Predictions of a model fitted to DFT for materials that may not exist (not simulated directly)

crystal; symmetry; functional; energy of the lowest plasmon mode [eV]
Nb2ZnIn; P1; ML-r2SCAN; 16.1
Y2AuGa3; Pmm2; ML-r2SCAN; 13.6
Mg6Rh5Au; Cmmm; ML-r2SCAN; 15.3
CaAg2Zn; Cmcm; ML-r2SCAN; 8.5
Sc6Ru5Ir; Immm; ML-r2SCAN; 11.3
V4WMn3; Pmmm; ML-r2SCAN; 14.3
Y4CuC2Sb; Pnma; ML-r2SCAN; 14.0
ScHfPtCu; F-43m; ML-r2SCAN; 13.3
Au8Sb2Bi; P-1; ML-r2SCAN; 10.6
La2Pt3AuSn4; P-4m2; ML-r2SCAN; 12.8
BaSr2Sc8Sn4Pd15; P1; ML-r2SCAN; 11.3
HfTa4Fe; C2/m; ML-r2SCAN; 22.0